Learned estimates of DFT results for materials that may not exist (not calculations):

When Pt₉Sc₁₀ (space group I4/m, tetragonal) is calculated with ML-r²SCAN (remark: without LO-TO splitting), the maximum zone-center phonon frequency (no LO-TO splitting) is 262 cm^-1.
We ran ML-r²SCAN+rVV10 on an InPdSe(100) slab (space group P2₁3, cubic) and found that its work function Φ is 4.69 eV.